Crystal & Space group & Theory & Shear modulus [GPa] \\
\hline
Li₃AsSe₃ & #29 & ML-r²SCAN+rVV10 & 10.4 \\
La₃Mg₃Zn₆Au₄ & #25 & ML-r²SCAN & 24.8 \\
NbSb₃O₈ & #7 & ML-r²SCAN+rVV10 & 63 \\
BiSbAs2 & R3m & ML-r²SCAN+rVV10 & 23.4 \\
BaHg₃Bi₂ & #191 & ML-r²SCAN+rVV10 & 9.6 \\
LiZnAlS₃ & #36 & ML-r²SCAN+rVV10 & 26.1 \\
C2H8N10 & R3m & ML-r²SCAN+rVV10 & 7.9 \\
La₂Mg₁₆Al & #160 & ML-r²SCAN & 32.9 \\
CoMg₃Ni₂O₆ & #8 & ML-r²SCAN+U & 113 \\
YThCo₂ & #109 & ML-r²SCAN & 27.8 \\
Mg₅ZnRhAu₄ & #47 & ML-r²SCAN & 34.9 \\
MgHfB₄ & #71 & ML-r²SCAN & 190 \\
B9H9Br3 & P-1 & ML-r²SCAN+rVV10 & 4.78 \\
CsSbSe₃ & #9 & ML-r²SCAN & 6.1 \\
C₃H₁₀NBr & #11 & ML-r²SCAN+rVV10 & 5.6 \\
Ti₂IrTe₆ & #12 & ML-r²SCAN+rVV10 & 17.8 \\